It is known that K₀.₉₂Li₀.₀₈CaH₆N₃ has an ML-estimated band gap of 3.22 electron volts.
It is known that GeSi₂Ti₃ has an ML-estimated rigidity of 85 GPa.
It is known that Ni₂Sb₂Sr has an ML-estimated Debye characteristic temperature of 160 kelvins.
It is known that Co₂Er₃Ge₄ has an ML-estimated Debye characteristic temperature of 398 kelvins.